Estimates for ideal, clean interfaces

compound; theory; remark; result
TiW(111) (Fd-3m) [bcc (111)] on a Ga(001) (Cmce) substrate; surrogate r2SCAN+rVV10; -; ideal work of separation (W_sep) 4.17 J m⁻²
Cr2AlC(0001) (P63/mmc) on a FeP2(010) (Pnnm) substrate; surrogate r2SCAN+rVV10; this method failed a lab check: work of separation; ideal work of separation (W_sep) 4.86 J m⁻²
Au(001)/Al-ended 211 MAX-type Ti2AlC(0001) interface; surrogate r2SCAN+rVV10; this method has passed no lab check, and failed one on pairs that react; separation work 3.14 J m⁻²
BaMg2Bi2(0001) (P-3m1) on an InP(111)A (F-43m) substrate; surrogate r2SCAN+rVV10; -; ideal work of separation (W_sep) 1.02 J m⁻²
HfO2(110) (Pca21) on a BaTe(100) (Fm-3m) substrate; surrogate r2SCAN+rVV10; -; ideal work of separation (W_sep) 1.24 J m⁻²
W5Si3(101) (I4/mcm) on a BaNiO3(10-10) (P63/mmc) substrate; surrogate r2SCAN+rVV10; this method failed a lab check: work of separation; ideal work of separation (W_sep) 2.99 J m⁻²
PdGa(100) (P213) on a BaTiF6(01-12) (R-3m) substrate; surrogate r2SCAN+rVV10; this method failed a lab check: work of separation; ideal work of separation (W_sep) 0.42 J m⁻²
Pm-3m SrHg(111) on P-3m1 PtSe2(0001); surrogate r2SCAN+rVV10; -; ideal work of separation (W_sep) 1.13 J m⁻²